* Al2NiO6Pb (R-3, no. 148): ML-r2SCAN+U (remark: without LO-TO splitting) highest Γ-point phonon frequency 699 1/cm
* AuNaSe6Te2 (P-1, no. 2): ML-r²SCAN (remark: without LO-TO splitting) highest Γ-point phonon frequency 247 1/cm
* CdMgS2 (Pmn2_1, no. 31): ML-r2SCAN+rVV10 (remark: without LO-TO splitting) highest Γ-point phonon frequency 356 1/cm
* AuF5Mg2 (Cmcm, no. 63): ML-r2SCAN0 (remark: without LO-TO splitting) highest Γ-point phonon frequency 564 1/cm
* USbSe (P4/nmm): ML-r2SCAN+rVV10 (remark: without LO-TO splitting) highest Γ-point phonon frequency 179 1/cm
* Ga2O8Si2Sr (Pnma, no. 62): ML-r²SCAN (remark: without LO-TO splitting) highest Γ-point phonon frequency 1096 1/cm
* C12H9BrN2O (P-1): ML-r2SCAN+rVV10 (remark: without LO-TO splitting) highest Γ-point phonon frequency 3170 1/cm
* AuFNi (Pmn2_1, no. 31): ML-r²SCAN (remark: without LO-TO splitting) highest Γ-point phonon frequency 404 1/cm
* CrF6W (R-3, no. 148): ML-r2SCAN+U (remark: without LO-TO splitting) highest Γ-point phonon frequency 627 1/cm
* Mg2O(OH)2 (P-3m1): ML-r2SCAN+rVV10 (remark: without LO-TO splitting) highest Γ-point phonon frequency 3707 1/cm
* Bi3CK (P1, no. 1): ML-HSE (remark: without LO-TO splitting) highest Γ-point phonon frequency 1200 1/cm
* BaO12Sr3Ti4 (R3m, no. 160): ML-r²SCAN (remark: without LO-TO splitting) highest Γ-point phonon frequency 815 1/cm